{"compound": "RbCdRhF6", "space_group": "No. 185", "method": "ML-r2SCAN", "effective mass of holes in the c direction [m0]": 40}
{"compound": "Cs2AuIF8", "space_group": "No. 71", "method": "ML-r2SCAN", "effective mass of holes in the c direction [m0]": 14}
{"compound": "CaMg7Zn16As16", "space_group": "C2/m", "method": "ML-r2SCAN", "effective mass of holes in the c direction [m0]": 0.5}
{"compound": "Tl2MnSiTe4", "space_group": "I-42m", "method": "ML-r2SCAN+rVV10", "effective mass of holes in the c direction [m0]": 1.8}
{"compound": "CaPaO2As", "space_group": "I4/mcm", "method": "ML-r2SCAN", "effective mass of holes in the c direction [m0]": 1.2}
{"compound": "silicon nitride imide", "space_group": "No. 36", "method": "ML-r2SCAN", "effective mass of holes in the c direction [m0]": 1.7}
{"compound": "InCoS3", "space_group": "Cmc21", "method": "ML-r2SCAN+rVV10", "effective mass of holes in the c direction [m0]": 1.7}
{"compound": "Ca4Bi2O9", "space_group": "No. 165", "method": "ML-r2SCAN+rVV10", "effective mass of holes in the c direction [m0]": 6}
{"compound": "AgScTe2", "space_group": "No. 194", "method": "ML-r2SCAN", "effective mass of holes in the c direction [m0]": 0.5}
{"compound": "Fr2ZnH4", "space_group": "No. 139", "method": "ML-r2SCAN", "effective mass of holes in the c direction [m0]": 1.6}
{"compound": "Bi8Te9S3", "space_group": "R-3c", "method": "ML-r2SCAN+rVV10", "effective mass of holes in the c direction [m0]": 1.0}
{"compound": "Ag2Zn(CO3)2", "space_group": "R-3", "method": "ML-r2SCAN", "effective mass of holes in the c direction [m0]": 14}
{"compound": "Cs3RbMg4Sb4O16", "space_group": "No. 33", "method": "ML-r2SCAN", "effective mass of holes in the c direction [m0]": 9}
{"compound": "Mg2PdO4", "space_group": "No. 65", "method": "ML-r2SCAN+U", "effective mass of holes in the c direction [m0]": 1.4}
{"compound": "Bi4MnSi3O13", "space_group": "No. 173", "method": "ML-r2SCAN+U", "effective mass of holes in the c direction [m0]": 7}
{"compound": "MnSc2SeO8", "space_group": "No. 4", "method": "ML-r2SCAN+U", "effective mass of holes in the c direction [m0]": 7}
{"compound": "Fr7Tl14In8BrCl44", "space_group": "R-3", "method": "ML-r2SCAN+rVV10", "effective mass of holes in the c direction [m0]": 6}
{"compound": "Na2PdPt3I12Cl6", "space_group": "No. 63", "method": "ML-r2SCAN+rVV10", "effective mass of holes in the c direction [m0]": 1.7}
{"compound": "BaGaH5", "space_group": "No. 62", "method": "ML-r2SCAN", "effective mass of holes in the c direction [m0]": 1.4}
{"compound": "CaCuNi14O16", "space_group": "No. 47", "method": "ML-r2SCAN", "effective mass of holes in the c direction [m0]": 3}
{"compound": "SrZnPdF6", "space_group": "P312", "method": "ML-r2SCAN", "effective mass of holes in the c direction [m0]": 21}
{"compound": "Cs5SiAs3P6Se28", "space_group": "No. 4", "method": "ML-r2SCAN+rVV10", "effective mass of holes in the c direction [m0]": 4}
{"compound": "Sc3GaS6", "space_group": "Cmc21", "method": "ML-r2SCAN+rVV10", "effective mass of holes in the c direction [m0]": 0.9}
{"compound": "Sr2MnO4", "space_group": "No. 14", "method": "ML-r2SCAN+U", "effective mass of holes in the c direction [m0]": 10}
{"compound": "RbBaTaS4", "space_group": "No. 62", "method": "ML-r2SCAN+rVV10", "effective mass of holes in the c direction [m0]": 3}
{"compound": "KTmO2", "space_group": "R-3m", "method": "ML-r2SCAN", "effective mass of holes in the c direction [m0]": 7}
{"compound": "Bi14RuO24", "space_group": "I-4", "method": "ML-r2SCAN", "effective mass of holes in the c direction [m0]": 15}
{"compound": "AgNbSiO5", "space_group": "No. 15", "method": "ML-r2SCAN", "effective mass of holes in the c direction [m0]": 2.8}
{"compound": "LaY3O4Br4", "space_group": "No. 38", "method": "ML-r2SCAN+rVV10", "effective mass of holes in the c direction [m0]": 3}
{"compound": "CaAl4S7", "space_group": "No. 31", "method": "ML-r2SCAN+rVV10", "effective mass of holes in the c direction [m0]": 4}
{"compound": "RbCrTeO6(NO3)", "space_group": "No. 1", "method": "ML-r2SCAN", "effective mass of holes in the c direction [m0]": 14}
{"compound": "Cs3Li4KF8", "space_group": "R-3m", "method": "ML-r2SCAN", "effective mass of holes in the c direction [m0]": 7}